These calculated values have been blurred a little, so none is exact.

For reference, the approximate r2SCAN Em (3D) for N migration by the interstitial mechanism in Cu2O (Pn-3m, cuprite, charge +1, unpaired electrons: 2) is about 1.15 eV.
Checked the approximate HSE06 Eb (neutral pair from neutral constituents, > 0 is attractive) for the (C_Si–Naᵢ) defect complex in α-quartz O₂Si (remark: C_Si–Na_i can rearrange into a lower defect) and got 1.73 eV.
Applied to the Ga₀.₃₁₂₅In₀.₆₈₇₅P–Ga₀.₁₈₇₅Al₀.₈₁₂₅As heterointerface on GaAs(001), approximate HSE06 + SOC gives the Ec(Al₀.₈₁₂₅Ga₀.₁₈₇₅As) - Ec(In₀.₆₈₇₅Ga₀.₃₁₂₅P) as about 0.4 eV.
Approximate r²SCAN (VASP, unrelaxed) segregation energy ΔE_seg vs. bulk for Sb for Si in plane 1 (site 1, with 4 Si as neighbours) at a contact of amorphous Pt0.50Si0.50 on Si, sample 1: -1.15 eV.
The approximate r²SCAN+rVV10 with HSE06 band edges value of the Ev(SnSe) - Ev(HfNI) for HfNI on SnSe (remark: this method failed a lab check: barrier for holes) is about 0.43 eV.
The approximate HSE06 result for the metastable transition level ε(+5/+4) measured down from the CBM of the (C_O–W_Hf) defect complex in HfO₄Zr (#7, an ordered alloy) is 3.04 eV.
Density functional theory with approximate r2SCAN puts the energy at the substitutional site in the second Ge atomic layer relative to the main interface site for the Si₀.₅Ge₀.₅/Ge(001) heterojunction with an interfacial Ge or Si atom replaced by B (1.55×10¹⁴ per cm²) (remark: the alloy is an ordered stand-in) at about -0.01 eV.
The value we adopt for the approximate r2SCAN impurity energy at the interface relative to the Si interior of the GaP/Si(001) interface containing Br interstitials (0.84×10¹⁴ per cm²) is 0.37 eV.
